Surrogate-model predictions

estimated HSE06 gives Be at a site normally held by B paired with Li occupying one B site at nearest-neighbour distance in BN in F-43m a defect-pair binding energy for Be_B(-1) + Li_B(+1) + h⁺ → Be_B–Li_B(+1) of 1.07 eV. ML-HSE06 gives the Li interstitial with one Na atom in place of a host Hf atom as its nearest neighbour in monoclinic HfO2 in P21/c a binding energy (positive if they attract) (Fermi level at the conduction band's bottom) of 0.93 eV. ML-HSE06 gives an Al atom occupying a La site paired with Mo in place of one La atom in hexagonal La2O3 a complex binding energy for total charge -2 of 0.28 eV. ML-HSE06 gives As on O's site next to Sn on Zn's site in wurtzite ZnO a neutral binding energy of 2.35 eV. ML-estimated HSE06 gives a complex of F on the O sublattice and one O atom in an interstitial position at nearest-neighbour separation in α-quartz SiO2 an energy gain upon F_O(+1) + O_i(-1) → F_O–O_i(0) of 3.35 eV. ML-estimated HSE06 gives Cu on Ga's site next to P on O's site in β-Ga2O3 in C2/m an association energy for Cu_Ga(-1) + P_O(-1) → Cu_Ga–P_O(-2) of 0.67 eV. ML-predicted HSE06 gives Cu at an interstitial site next to the C_Al substitutional defect in α-Al2O3 in R-3c a binding energy (attraction positive) for C_Al(-3) + Cu_i(0) → C_Al–Cu_i(-3) of 4.67 eV. ML-HSE06 predicts that S on C's site next to interstitial K in diamond has a binding energy (attraction positive) for S_C(-1) + K_i(+1) → S_C–K_i(0) of 2.46 eV. estimated HSE gives a defect pair of the vanadium interstitial and Ga-site Hf in gallium(III) antimonide-I a binding energy Eb (positive = bound) for Hf_Ga[+] + vanadium_i[+] -> (Hf_Ga–vanadium_i)[2+] of -0.03 eV. ML-predicted HSE06 predicts that Hf on Sn's site next to Y on Sn's site in α-SnO has a fixed-charge binding energy (q = +1) of 0.03 eV. ML-predicted HSE06 gives substitutional B on the Ge sublattice next to a P_Ge substitution in SiGe, ordered as zinc blende (the real alloy is random) a binding energy with pair and constituents neutral of 1.3 eV. ML-predicted HSE06 gives Sn in place of one Ga atom paired with interstitial Co in cubic GaAs a charge-conserving binding energy for Sn_Ga(+1) + Co_i(+1) + 2 e⁻ → Sn_Ga–Co_i(0) of -0.15 eV. ML-HSE06 gives a Se_S substitution next to Ta substituting for W in 2H-WS2 in P63/mmc a neutral-state association energy of -0.06 eV. ML-HSE06 gives the S_O-Sn_In complex in bixbyite In2O3 a binding energy associated with S_O(+2) + Sn_In(+1) → S_O–Sn_In(+3) of -0.85 eV. surrogate HSE06 gives Na occupying one Zr site next to the Cl interstitial in monoclinic ZrO2 in P21/c a binding energy (positive if they attract) (Na_Zr(-1) + Cl_i(+2) → Na_Zr–Cl_i(+1)) of 1.66 eV. ML-estimated HSE06 predicts that Be at a site normally held by In paired with substitutional B on the Zn site at nearest-neighbour distance in crystalline InGaZnO4, with Ga and Zn ordered in rows has a binding energy with the Fermi level at mid-gap of 0.44 eV. surrogate HSE06 predicts that a nearest-neighbor pair of Mg at a Zr site and Li replacing a Zr atom in HfZrO4 in Pc (an ordered alloy) has a binding energy (positive if they attract) (Li_Zr(-1) + Mg_Zr(-2) → Li_Zr–Mg_Zr(-3)) of 0.45 eV. ML-predicted HSE06 predicts that interstitial Cu next to an interstitial Fe atom in diamond cubic Si in Fd-3m has a binding energy (positive if they attract) (Cu_i(+1) + Fe_i(0) → Cu_i–Fe_i(+1)) of 0.31 eV. estimated HSE06 predicts that a complex of one Cl atom in place of a host N atom and the B_Ga substitutional defect at nearest-neighbour separation in wurtzite GaN in P63mc has a E_B (neutral) of 1.26 eV. surrogate HSE06 predicts that Al at a Si site next to Mg replacing a C atom in 3C-SiC in F-43m has a pair binding energy at total charge +2 of 1.84 eV. surrogate HSE06 gives Si on As's site next to Sr on B's site in cubic BAs in F-43m a charge-conserving binding energy for Si_As(-1) + Sr_B(-1) → Si_As–Sr_B(-2) of -0.62 eV. estimated HSE06 gives the 1NN complex of Si occupying one Te site with the Al_Zn substitutional defect in zinc-blende ZnTe a binding energy for Al_Zn(+1) + Si_Te(-2) → Al_Zn–Si_Te(-1) of 1.03 eV. surrogate HSE06 predicts that a nearest-neighbor pair of a Si atom occupying an O site and F in place of one O atom in cassiterite (SnO2) has a binding energy (positive if they attract) (F_O(+1) + Si_O(-1) → F_O–Si_O(0)) of 0.77 eV. ML-estimated HSE06 gives the Sn-on-Si substitution adjacent to Y at a site normally held by Si in beta-Si3N4 a E_B (neutral) of 0.07 eV.